Estimates for ideal, clean interfaces

Pm-3m MgAu(110) on F-43m InSb(111)A was studied in ML-predicted r2SCAN+rVV10 (remark: this method failed a lab check: work of separation), where its work of separation equals 1.04 J m-2. F-43m InP(110) on Fm-3m GeTe(110) was studied in ML-predicted r2SCAN+rVV10, where its work of separation equals 0.82 J m-2. Within ML-predicted r2SCAN+rVV10, Li (110) with a LaSn3 (100) overlayer is found to have a work of separation of 1.55 J m-2. Tl2PtCl6 (100) with an AgSbF6 (100) overlayer was studied in ML-predicted r2SCAN+rVV10, where its work of separation equals 0.34 J m-2. Within ML-predicted r2SCAN+rVV10, Nd (0001) with a NbSb2 (10-1) overlayer is found to have a work of separation of 2.1 J m-2. Fm-3m Al(110) on P-3m1 Ti2O(01-11) was studied in ML-predicted r2SCAN+rVV10, where its work of separation equals 2.33 J m-2. OsAl2 (101) with an InGaSb2 (112) [zincblende (110)] overlayer was studied in ML-predicted r2SCAN+rVV10, where its work of separation equals 1.92 J m-2. Within ML-predicted r2SCAN+rVV10, NiFe2O4 (100) [spinel (110)] with a ScAl3 (110) overlayer (remark: this method failed a lab check: work of separation) is found to have a work of separation of 2.83 J m-2. Pm-3m ErMg(100) on C2/c GdNbO4(110) was studied in ML-predicted r2SCAN+rVV10 (remark: this method failed a lab check: work of separation), where its work of separation equals 1.97 J m-2. FeNi3 (100) with a ScNi2 (111) overlayer was studied in ML-predicted r2SCAN+rVV10, where its work of separation equals 4.47 J m-2. LaPb3 (100) with an Al (100) overlayer was studied in ML-predicted r2SCAN+rVV10, where its work of separation equals 1.54 J m-2. Os (0001) on a B-type pentoxide-structured Ta2O5 (110) substrate was studied in ML-predicted r2SCAN+rVV10 (remark: this method failed a lab check: a work of adhesion's change between two substrates), where its work of separation equals 1.47 J m-2.